{"compound": "In7Sc", "space_group": "P4/mmm, #123", "method": "ML-DFT (r2SCAN)", "unscreened plasma frequency [eV]": 5.87}